Im-3m Ta(100) on Pnma Pd3B(010) by ML-r²SCAN+rVV10 (remark: this method failed a lab check) -> work of separation (WoS) 4.6 J/m2
CuTe₂Cl₆ (space group P1̄) by ML-HSE06 -> predicted E_gap 2.0 eV
BaAg2GeTe4 (space group I222), (010) surface by an ML model of the study of adsorption in HSE06+D4 (starting from r²SCAN's structures) -> E_ads(H) from HSE06+D4 0.8 eV
CuZn(110) on zircon-structured HfSiO₄(101) by ML-r²SCAN+rVV10 (remark: this method failed a lab check) -> interfacial cleavage energy 1.1 J/m2